ML-r²SCAN+rVV10 predicts that the In(001)–BiOI monolayer interface has a unrelaxed work of separation of 0.30 J/m².
ML-DFT-r2SCAN gives an amorphous SiO<sub>2</sub>/HfO<sub>2</sub> stack with an oxide layer whose cations are 75% praseodymium and 25% yttrium (remark: a learned potential made the glass; this method failed a lab check; the HfO2 is largely crystalline) a threshold shift of -0.572 V.